Task: estimate the ML-r²SCAN+rVV10 result for C16H23N3O6 (P1).
Answer: hole mass 10 m_e

Task: estimate the ML-r2SCAN result for Ti6Co4SiB4Mo6 (C2).
Answer: predicted band gap 0.0 eV

Q: What does ML-r²SCAN+rVV10 give for a Pt3 Rh2 Se10(0001) slab (P-3m1)?
A: The surface energy is 0.2 J/m².

Task: estimate the ML-r²SCAN+rVV10 result for ZrO2-Ta2O5-Nb2O5 glass (molar ratio 63.9:30.6:5.4) (remark: a learned potential made the glass).
Answer: Young's modulus 110 GPa

Q: What does ML-r2SCAN give for Rb3 Se2 V1 (P41212)?
A: The bulk modulus is 16 GPa.

Q: What does ML-r²SCAN+rVV10 give for V_Cr⁰ in Cr2 Na2 S6 U1 (C2/m) (Cr-rich)?
A: The defect formation energy is 3.6 eV.

Task: estimate the ML-HSE06 result for Zr_La in Ag1 La1 S1 Se2 Sr1 (Cmcm) (remark: further charges may be stable).
Answer: transition level above valence band (+1/0) 1.9 eV

Task: estimate the ML-r2SCAN result for Hf1 Ru2 (P21/m).
Answer: plasma frequency 3.2 eV

Task: estimate the ML-r2SCAN result for B6 Co1 Cr9 (I4/m).
Answer: shear modulus 200 GPa

Q: What does ML-r²SCAN+rVV10 give for the (132) surface of BaLaAgS3 (Cmcm)?
A: The surface energy is 0.7 J/m².

Task: estimate the ML-r2SCAN result for Ag at infinite dilution in face-centered cubic Li.
Answer: heat of solution from its element -0.3 eV

Q: What does an ML model of a learned potential give for amorphous Ge36Te26Se38?
A: The density is 4.7 g/cm³.

Q: What does an ML model of a dielectric-dependent hybrid+SOC give for the interface of β-Al0.25Ga1.75O3 with β-Ga2O3 (substrate: β-Al1.25Ga0.75O3(001)) (remark: this method failed a lab check)?
A: The hole barrier from the first layer into the second is 0.0 eV.

Q: What does ML-HSE06 give for the (110) surface of Zn4In6O12Te (I-43m) (from the bulk band edges)?
A: The ionization potential is 7.0 eV.

Q: What does ML-r²SCAN+rVV10 give for K2 Ni1 Se2 (Immm) (remark: without LO-TO splitting)?
A: The top optical phonon is 264 cm⁻¹.

Q: What does an ML model of a dielectric-dependent hybrid+SOC give for the interface of β-Al0.25In0.5Ga1.25O3 with β-In0.5Ga1.5O3 (substrate: β-Ga2O3(010)) (remark: this method failed a lab check)?
A: The hole barrier from the first layer into the second is 0.1 eV.

Task: estimate the ML-r²SCAN with HSE06 band edges result for N on Te's site in MgTe (P63mc) (in the growth that favours it most) (remark: further charges may be stable).
Answer: formation energy with Fermi level in mid gap 1.4 eV

Task: estimate the ML-r²SCAN+rVV10 result for Ba1 Sn2 Te3 (P-3m1).
Answer: shear modulus 23 GPa

Q: What does ML-r2SCAN give for the (100) surface of Mg3Si8P14 (P21/c)?
A: The surface energy is 0.8 J/m².

Task: estimate the ML model of the study of a defect (r²SCAN, against HSE06's band edges) result for Ag on Zn's site in ZnW2O7 (P21) (remark: further charges may be stable).
Answer: defect's formation energy in mid-gap, under the growth that favours it 1.3 eV

Task: estimate the ML-r2SCAN result for the Au3Cu/SiGe(100) interface.
Answer: interface energy 0.5 J/m²

Q: What does ML-r²SCAN+rVV10 give for CoSi2(111)/1L WSSe (S side down)?
A: The unrelaxed work of separation is 0.4 J/m².

Q: What does ML-r2SCAN give for an In2 Se4 Te1(112) slab (I4/m)?
A: The ionization potential is 5.9 eV.

Task: estimate the ML-r²SCAN+rVV10 result for VS2/1L h-BN.
Answer: unrelaxed work of separation 0.3 J/m²

Task: estimate the ML-r²SCAN+U result for V_O⁰ in Cr1 Fe2 O5 (Cmcm) (O-rich).
Answer: defect formation energy 3.1 eV

Q: What does ML-HSE06 give for F4 Rb1 (P21/c)?
A: The predicted band gap is 4.0 eV.

Task: estimate the ML-r²SCAN+rVV10 result for Ge48Hf28Sb15As9 glass (remark: a learned potential made the glass).
Answer: Young's modulus 78 GPa

Q: What does ML-r2SCAN give for ordered Sr0.5Ca0.5N2 (C2)?
A: The resistivity at 300 K is 41 μΩ cm.

Task: estimate the ML-r2SCAN result for Ta3Cr/a-ZrO2 (remark: a learned potential made the glass).
Answer: unrelaxed work of separation 3.6 J/m²

Q: What does ML-r2SCAN give for Ga1 O4 Ta1 (Pnc2) (calculated at 300 K)?
A: The isotopically pure lattice thermal conductivity is 7 W/(m K).

Task: estimate the ML-RPBE result for a Pb1 Si1(001) slab (P4/nmm).
Answer: adsorption energy of COOH by RPBE 0.2 eV

Task: estimate the ML-r2SCAN result for a Eu1 Ga1(131) slab (Cmcm).
Answer: work function 3.1 eV